Estimated by a model fitted to DFT

formula & functional & remark & work of separation [J/m²] \\
\hline
film of Pt$_{3}$Sn(111) on WSi-terminated pentatungsten trisilicide (110) & surrogate r2SCAN+rVV10 & this method has passed no lab check, and failed one on pairs that react & 4 \\
tetragonal Pd$_{4}$Se(110)/α-Co$_{2}$Si(101) & surrogate r2SCAN+rVV10 & - & 4.1 \\
cubic LaMg(110)/body-centered cubic tantalum(100) & surrogate r2SCAN+rVV10 & - & 2.8 \\
body-centered cubic vanadium(110)/cubic indium arsenide (100) & surrogate r2SCAN+rVV10 & this method failed a lab check: work of separation & 2.9 \\
face-centered cubic rhodium(100)/chalcopyrite silver gallium telluride (110) & surrogate r2SCAN+rVV10 & this method failed a lab check: work of separation & 2.7 \\
hexagonal LiPd(0001)/cubic cobalt aluminate (100) & surrogate r2SCAN+rVV10 & this method failed a lab check: work of separation & 2.9 \\
film of strontium(001) on calcium molybdate (001) & surrogate r2SCAN+rVV10 & this method failed a lab check: a work of adhesion's change between two substrates & 1 \\
Tl(0001) on Mo2C(101) (ζ-Fe2N structure) & surrogate r2SCAN+rVV10 & this method has passed no lab check, and failed one on pairs that react & 1.8 \\
Fd-3m Fe3O4(110) on R-3m LiPb(11-20) & surrogate r2SCAN+rVV10 & - & 1.3 \\
cubic barium magnesium tungstate (110)/cubic rubidium manganese fluoride (100) & surrogate r2SCAN+rVV10 & - & 1 \\
P63/mmc C(0001) on Pnma FeB(110) & surrogate r2SCAN+rVV10 & - & 0.1 \\
C2/m TaSb2(001) on Cmcm ZrSi2(021) & surrogate r2SCAN+rVV10 & - & 2.6 \\